ML estimates for materials that may not exist.

1. GaAs0.1875Sb0.8125/InAs heterojunction, pseudomorphic on GaAs(110): ML-HSE06 with spin–orbit coupling (remark: this method failed a lab check) conduction band offset of the second layer with respect to the first layer -0.5 eV
2. AlAs0.0625P0.0625Sb0.875/Al0.875Ga0.125As0.6875Sb0.3125 heterojunction, pseudomorphic on AlP0.1875Sb0.8125(110): ML-HSE06 with spin–orbit coupling (remark: this method failed a lab check) conduction band offset of the second layer with respect to the first layer -0.2 eV
3. InP/In0.5625Ga0.4375P heterojunction, pseudomorphic on InAs0.875P0.125(001): ML-HSE06 with spin–orbit coupling (remark: this method failed a lab check) conduction band offset of the second layer with respect to the first layer 0.1 eV
4. Al0.5Ga0.5As0.8125Sb0.1875/Al0.0625Ga0.9375As heterojunction, pseudomorphic on InP0.9375Sb0.0625(001): ML-HSE06 with spin–orbit coupling (remark: this method failed a lab check) conduction band offset of the second layer with respect to the first layer -0.5 eV
5. GaP/In0.3125Al0.6875P heterojunction, pseudomorphic on GaAs0.75P0.25(110): ML-HSE06 with spin–orbit coupling (remark: this method failed a lab check) conduction band offset of the second layer with respect to the first layer -0.2 eV
6. InAs0.75Sb0.25/Al0.5Ga0.5As on In0.375Al0.625As(001): ML-HSE06 with spin–orbit coupling (remark: this method failed a lab check) conduction band offset of the second layer with respect to the first layer 0.8 eV
7. Hg0.3125Cd0.6875S/In0.8125Al0.1875As heterojunction, pseudomorphic on GaAs(001): ML-HSE06 with spin–orbit coupling (remark: this method failed a lab check) conduction band offset of the second layer with respect to the first layer 0.5 eV
8. In0.5Al0.1875Ga0.3125As/In0.3125Ga0.6875Sb heterojunction, pseudomorphic on InAs(001): ML-HSE06 with spin–orbit coupling (remark: this method failed a lab check) conduction band offset of the second layer with respect to the first layer 0.5 eV
9. In0.625Ga0.375As/Al0.75Ga0.25As0.0625Sb0.9375 heterojunction, pseudomorphic on GaSb(001): ML-HSE06 with spin–orbit coupling (remark: this method failed a lab check) conduction band offset of the second layer with respect to the first layer 1.4 eV
10. Zn0.5625Cd0.4375S0.3125Se0.6875/In0.0625Al0.9375As0.9375P0.0625 heterojunction, pseudomorphic on ZnSe(001): ML-HSE06 with spin–orbit coupling (remark: this method failed a lab check) conduction band offset of the second layer with respect to the first layer 0.5 eV
11. InAs0.0625P0.9375/In0.8125Al0.1875As0.6875P0.3125 heterojunction, pseudomorphic on GaSb(001): ML-HSE06 with spin–orbit coupling (remark: this method failed a lab check) conduction band offset of the second layer with respect to the first layer -0.1 eV
12. In0.875Al0.125P/GaAs0.375P0.625 heterojunction, pseudomorphic on GaAs0.75P0.25(001): ML-HSE06 with spin–orbit coupling (remark: this method failed a lab check) conduction band offset of the second layer with respect to the first layer 0.2 eV